Machine-learning estimates, not calculations

formula & symmetry & case & functional & result \\
\hline
zinc-blende InP & - & Al_In-V_In pair [-3] & ML-estimated r2SCAN & energy barrier for diffusion (excluding formation) 2.26 eV \\
cuprite Cu2O & - & interstitial In atoms carrying total charge +1 & estimated HSE06 & energy barrier for diffusion (excluding formation) 0.39 eV \\
HfO2 & Pca21 & diffusing W interstitials carrying total charge +4, polar orthorhombic & estimated r2SCAN & kinetic barrier to long-range diffusion 2.84 eV \\
SiC & - & Fe on interstitial sites in charge state +1, 4H & estimated r2SCAN & migration energy 2.23 eV \\
wurtzite beryllium monoxide & P63mc & vanadium diffusing interstitially, 2+ charge state & ML-estimated HSE06 hybrid DFT & migration barrier 2 eV \\
SnO2 & P42/mnm & substitutional Be on the Sn sublattice diffusing with a Sn vacancy with charge -6, rutile & ML-predicted HSE06 & migration barrier 2.01 eV \\